Estimated by a model fitted to DFT

compound, method, remark, work of separation [J/m^2]
cubic Ba3SnO(100) on a rhombohedral LiCoO2(10-14) substrate, ML-r2SCAN+rVV10, this method failed a lab check: work of separation, 1.48
hexagonal Sr(0001) on a hexagonal PtSn(10-10) substrate, ML-r2SCAN+rVV10, -, 1.93
cubic Pt(111) on a tetragonal SrO2(001) substrate, ML-r2SCAN+rVV10, this method failed a lab check: work of separation, 0.84
Pnma SnS(100) on R-3m RbLaO2(0001), ML-r2SCAN+rVV10, -, 0.22
cubic Ir(111) on a tetragonal PrOBr(001) substrate, ML-r2SCAN+rVV10, this method failed a lab check: work of separation, 0.51
tetragonal TaMoN(001) on a hexagonal Ti3SiC2(0001) substrate, ML-r2SCAN+rVV10, -, 3.58
cubic Cr3Si(110) on a tetragonal PbTiO3(100) substrate, ML-r2SCAN+rVV10, this method failed a lab check: work of separation, 2.81
tetragonal Tb2O2Te(102) on a tetragonal TlSe(100) substrate, ML-r2SCAN+rVV10, -, 0.54
hexagonal Zr5Ge3(0001) on a monoclinic Ni3Sn4(20-1) substrate, ML-r2SCAN+rVV10, -, 2.9
Ti(0001) on LaAlO3(11−20) (rhombohedral perovskite structure), ML-r2SCAN+rVV10, this method failed a lab check: a work of adhesion's change between two substrates, 2.5
trigonal CaSb2O6(10-12) on a rhombohedral LaAlO3(01-12) substrate, ML-r2SCAN+rVV10, -, 1.75
P4/nmm LaCuOSe(101) on R-3 Y6WO12(11-20), ML-r2SCAN+rVV10, -, 1.03
cubic Cs(110) on a cubic NiO(100) substrate, ML-r2SCAN+rVV10, this method failed a lab check: work of separation, 0.3
I-43d Cu15Si4(100) on P42/nmc HgI2(001), ML-r2SCAN+rVV10, this method failed a lab check: work of separation, 0.8
Pnnm CrB4(001) on Im-3m Li(111), ML-r2SCAN+rVV10, -, 2.5
rhombohedral ZnCO3(10-14) on a rhombohedral MgCO3(10-14) substrate, ML-r2SCAN+rVV10, -, 1.37